{"formula": "Mo(110) [Im-3m]/LaMg3(111) [Fm-3m]", "xc": "ML-r2SCAN+rVV10", "shortest distance across [Å]": 2.73}
{"formula": "tetragonal magnesium germanium nitride", "sg": "I-42d", "xc": "ML-r²SCAN", "electron polaron mass [m_e]": 0.287}